ML estimates for known or invented materials:

When amorphous 85In2O3–11P2O5–4Ga2O3 (mol%) is calculated with ML-r²SCAN+rVV10 (remark: a learned potential made the glass), the Young's modulus E is 99 GPa.
We ran ML-r²SCAN on B2O13S3Sr (Pnma) and found that its average linear thermal expansivity at T = 300 K is 14.4 10⁻⁶/K.
When the In0.5625Ga0.4375As/Zn0.5625Cd0.1875Mg0.25Se heterojunction on In0.125Al0.875As(001) is calculated with ML-HSE06 + SOC (remark: this method failed a lab check), the valence band offset Ev(In0.5625Ga0.4375As) − Ev(Zn0.5625Cd0.1875Mg0.25Se) is 1.19 eV.
When AgMg(110) on LiYF4(101) (scheelite structure) is calculated with ML-r²SCAN+rVV10 with HSE06 band edges, the n-type barrier height is 2.92 eV.
When BiMnNi2 (P2_1/m) is calculated with ML-r²SCAN+rVV10, the modulus of elasticity in shear is 32.5 GPa.
When the (112) surface of SrPtN4 (I41/a) (from the bulk band edges) is calculated with ML-HSE, the ionization potential (IP) is 5.34 eV.
We ran ML-r²SCAN and r²SCAN+rVV10 on F12NiP4 (I-43m) and found that its static dielectric constant κ is 4.15.
We ran ML-r²SCAN+rVV10 on Ru(0001) on Ni2B(112) (CuAl2 structure) (remark: this method failed a lab check) and found that its interface separation energy is 4.71 J/m2.